Values estimated by a neural network for known or invented materials (not simulated directly)

compound  symmetry  system  theory  remark  result
KSbNp2O8  C2/c  at 300 K  ML-r2SCAN meta-GGA  -  isotopically pure lattice thermal conductivity 2.20 W/m-K
monoclinic CoSb₈PdPt₂  P2/m  -  ML-r2SCAN meta-GGA  -  incompressibility 104 GPa
monoclinic CsCuWS₄(101̄) surface  P2₁/m  from the bulk band edges  ML-r2SCAN+rVV10  -  ionisation energy 4.92 eV
monoclinic Li₂Al₂TeSe₃  C2  selenium-on-aluminum antisite (SeAl)  ML-HSE06 hybrid DFT  further charges may be stable  E(+1/0) - E_VBM 1.16 eV
In0.25Al0.75As/In0.3125Al0.6875As0.8125Sb0.1875 on InP(001)  -  -  ML-HSE06 with spin–orbit coupling  this method failed a lab check  hole barrier from In₀.₂₅Al₀.₇₅As into In₀.₃₁₂₅Al₀.₆₈₇₅As₀.₈₁₂₅Sb₀.₁₈₇₅ -0.23 eV
tetragonal Mg₄RhAs  P4/mmm  -  ML-r2SCAN meta-GGA  -  formation energy from the elements -0.47 eV/atom
trigonal SrSb₂O₆(112̄0)/trigonal B₂O₃(011̄1) interface  -  -  ML-r2SCAN+rVV10  this method failed a lab check  work of separation 1.00 J/m^2
glassy In₆₄As₂₉Sb₇ (at.%)  -  -  ML-r2SCAN+rVV10  a learned potential made the glass  density ρ 6.60 g/cm^3
cubic Ba₄NbCu₃O₉(100) surface  Pm3̄n  -  ML-r2SCAN meta-GGA  -  surface energy γ 0.92 J/m^2
tetragonal Al₃V₉ReNi₇  P4̄2m  neutral nickel vacancy (Vac(Ni)), in the nickel-rich limit  ML-r2SCAN meta-GGA  -  E_form 1.65 eV
cubic YSe(100)/hexagonal TiB₂(101̄1) interface, coincidence cell 2  -  -  ML-r2SCAN+rVV10  this method failed a lab check  work of separation 1.86 J/m^2
monoclinic Sn₄AsSe₇  Cm  neutral selenium vacancy (VSe), in the selenium-rich limit  ML-r2SCAN+rVV10  -  E_form 0.59 eV